Surrogate-model predictions for known or invented materials (not simulated directly).

We ran ML-DFT (r2SCAN) on Rh5Zn6In in Immm and found that its reflectance at 450 nm is 51.2 %.
When LaY5Ti2Pt3 in C2 is calculated with ML-DFT (r2SCAN), the reflectance at 450 nm is 46.9 %.
When Ta3Zn8CoAu16 in Fm-3m is calculated with ML-DFT (r2SCAN), the reflectance at 450 nm is 58.4 %.
When Mg2RhSi in P63/mmc is calculated with ML-DFT (r2SCAN), the reflectance at 450 nm is 47.7 %.
When BaSnBi in Cmcm is calculated with ML-r²SCAN+rVV10, the reflectance at 450 nm is 49.8 %.
We ran ML-DFT (r2SCAN) on Hf2Cu9Ag in P4/mmm and found that its reflectance at 450 nm is 53.6 %.
We ran ML-DFT (r2SCAN) on ordered TbMg0.5Zn1.5 in Fmmm and found that its reflectance at 450 nm is 46.0 %.
When ZrTiNb in C2/m is calculated with ML-DFT (r2SCAN), the reflectance at 450 nm is 55.2 %.